Estimates, from a fitted model

# ML-estimated enthalpy of formation ΔH_f [eV/atom]; ML-estimated bulk modulus [GPa]
Ca4Br6O, -2.5, 29.3
diopside-type CaMgGe2O6, -2.6, 106
Ca4As4C, -0.8, 45.7
Mn2AuAl3, -0.32, 116
CrH2O4, -1.3, 21.0
NaPO2F2 (Pnma), -2.7, 21.0
Mg2Li, -0.06, 27.9
TiBr, -1.1, 34.3